These calculated values have been blurred a little, so none is exact

When diffusion of interstitial manganese in wurtzite AlN [P63mc] (charge state +1) is calculated with approximate DFT-r2SCAN (remark: The lowest form's or the saddle's largest moves, in the smaller cell and then in HSE06, add up to over 0.8 Å, so HSE06's value is less sure; At the highest saddle the closed shell isn't the lowest electronic state; If the spin changes on the way, to 4 unpaired electrons, the barrier in r2SCAN could be as low as 0.92 eV; If the spin changes on the way, to 4 unpaired electrons, the barrier in HSE06 could be as low as 0.72 eV; If the spin changes on the way, to 2 unpaired electrons, the barrier in r2SCAN in the smaller cell could be as low as 1.69 eV), the energy barrier for migration within the (0 0 1) plane is 3.38 eV.